Surrogate-model predictions

| Crystal | Functional | Remark | Interface separation energy [J/m²] |
|---|---|---|---|
| P63/mmc Co(10-10) on Cmcm DyCl3(010) | surrogate r2SCAN+rVV10 | this method failed a lab check: work of separation | 0.67 |
| Ge(110) [Fd-3m]/CaMg2Bi2(0001) [P-3m1] stack | surrogate r2SCAN+rVV10 | - | 0.95 |
| ZrB2(0001) [P6/mmm]/TaC(100) [Fm-3m] stack | surrogate r2SCAN+rVV10 | - | 3.79 |
| Fm-3m Co2FeAl(110) on P-3m1 Ba3MgNb2O9(11-20) | surrogate r2SCAN+rVV10 | this method failed a lab check: work of separation | 1.31 |